Pd2Si(11−21) covered by Na(110)
functional: ML-r²SCAN+rVV10
remark: this method failed a lab check
interfacial cleavage energy: 1.53 J/m^2

AgCrF6 (space group P-1), (10-1) surface plane, from the bulk band edges
functional: ML-HSE06
E_vac − E_VBM: 9.69 eV

Al2O3 with an OsRu overlayer
functional: ML-r2SCAN
remark: a learned potential made the glass; this method failed a lab check
effective gate work function φ_m,eff: 4.56 eV

amorphous germanium-antimony-sulfur (57 at.% Ge, 23 at.% Sb and 20 at.% S)
functional: ML-r2SCAN
remark: a learned potential made the glass
static dielectric constant: 26.7

interface of Cd0.5Zn0.5Se with Al0.6875In0.3125As, pseudomorphic on In0.8125Ga0.1875Sb(001)
functional: ML-HSE06+SOC
remark: this method failed a lab check
ΔE_c (In0.3125Al0.6875As relative to Zn0.5Cd0.5Se): 0.33 eV

CaCd2O3 (space group Cmcm)
functional: ML-GW (G₀W₀@r²SCAN)
estimated E_gap: 2.24 eV

MnZn2 (space group P63/mmc), Zn_i diffusion, path: the easiest
functional: ML-r²SCAN on a learned potential's paths
migration energy ΔE_m: 0.10 eV

K(110) on YB2(10−11) (aluminium diboride structure)
functional: ML-r²SCAN+rVV10
remark: this method failed a lab check
interfacial cleavage energy: 0.73 J/m^2

Co4Cu7P6O32 (space group Im-3)
functional: ML-r2SCAN
formation enthalpy: -1.46 eV per atom

Ti2Ga on ZnS(110)
functional: ML-r2SCAN
interface energy per unit area: 0.10 J/m^2

interface of InSb0.125As0.875 with Ga0.6875In0.3125As, pseudomorphic on GaAs(001)
functional: ML-HSE06+SOC
remark: this method failed a lab check
ΔE_v (InAs0.875Sb0.125 relative to In0.3125Ga0.6875As): 0.43 eV

hexagonal NbSe2(0001)/cubic Cr(100)
functional: ML-r²SCAN+rVV10
remark: this method failed a lab check
work of separation (WoS): 2.06 J/m^2